According to ML-r2SCAN+rVV10, Ca2GeTe2Se2 in P-1 (absolute temperature 300 K) has an isotopically pure κ_ph of 0.91 W/m·K. At the ML-r²SCAN level, Sr8Sc3PdRu4O24 in C2/c (temperature: 300) shows an isotopically pure average lattice thermal conductivity at 300 K (r2SCAN, BTE) of 2.48 W/m·K. According to ML-r2SCAN+rVV10, xilingolite (Pb3Bi2S6) (absolute temperature 300 K) has an isotopically pure κ_ph of 0.95 W/m·K. At the ML-r2SCAN+rVV10 level, Cs6K3Ra2Ta3Po14 in P6_3/m (temperature: 300) shows an isotopically pure average lattice thermal conductivity at 300 K (r2SCAN, BTE) of 0.240 W/m·K. At the ML-r2SCAN+rVV10 level, CdIn2Te2Se2 in P1 (absolute temperature 300 K) shows an isotopically pure κ_ph of 3.17 W/m·K. At the ML-r²SCAN level, C13H16S5 in P2_1 shows an isotopically pure average lattice thermal conductivity at 300 K (r2SCAN, BTE) of 1.10 W/m·K. According to ML-r²SCAN, TlCrGeS3 in P21/m (at 300 K) has an isotopically pure κ_ph of 1.77 W/m·K. According to ML-r²SCAN, CaHfZrHgO6 in P-62m (at 300 K) has an isotopically pure κ_ph of 3.3 W/m·K. According to ML-r²SCAN, RbCu2TaSe4 in Ama2 has an isotopically pure average lattice thermal conductivity at 300 K (r2SCAN, BTE) of 0.57 W/m·K. According to ML-r²SCAN, CsScP4H2PdO15 in Pmn2_1 (absolute temperature 300 K) has an isotopically pure κ_ph of 1.36 W/m·K. According to ML-r²SCAN, KBa2Nb3O10 in P2/m (absolute temperature 300 K) has an isotopically pure κ_ph of 2.54 W/m·K. At the ML-r²SCAN level, LaSbO4 in P2/c (temperature: 300) shows an isotopically pure average lattice thermal conductivity at 300 K (r2SCAN, BTE) of 6.2 W/m·K.